A fitted model's guesses for materials that may not exist (not calculations):

At the ML-r2SCAN+rVV10 level, Ge9 Si6 Y4 Zr15 in P6_3/mcm shows a net moment of 0.000 μB/atom.